Predictions of a model fitted to DFT (not simulated directly).

With ML-DFT (r2SCAN), we obtain for trigonal CaNiO6Te [P312] a mh* of 5 m_e.
With ML-DFT (r2SCAN), we obtain for orthorhombic F6LiRaTl [Imma] a mh* of 4 m_e.
With ML-DFT (r2SCAN), we obtain for BaRuP2O7 [C2] a mh* of 7 m_e.
With ML-r²SCAN+U, we obtain for trigonal Ba5O14V5 [P-3m1] a mh* of 4 m_e.
With ML-DFT (r2SCAN), we obtain for CaMgO2 [Pnma] a mh* of 1.8 m_e.
Calculations on Cd2FeCo3Se8 [R-3m] with ML-DFT (r2SCAN) yield a mh* of 1.8 m_e.
Calculations on tetragonal BaGe2O6V [P-42_1m] with ML-r²SCAN+U yield a mh* of 24 m_e.
Calculations on MgZnSiTe4 [I-4] with ML-HSE06 with spin-orbit coupling where it matters, averaged at 300 K, over all directions yield a ⟨mh*⟩ (HSE06) of 0.6 m_e.
With ML-DFT (r2SCAN), we obtain for monoclinic Cd2Cs4O5Rb2 [C2/m] a mh* of 10 m_e.
With ML-r²SCAN+rVV10, we obtain for C8H15Ga9O2Ru [P4mm] a mh* of 3.2 m_e.
With ML-r²SCAN+U, we obtain for monoclinic K2O11Ti5 [C2/m] a mh* of 8 m_e.
Calculations on triclinic BiMg2O6P [P-1] with ML-r²SCAN+U yield a mh* of 4 m_e.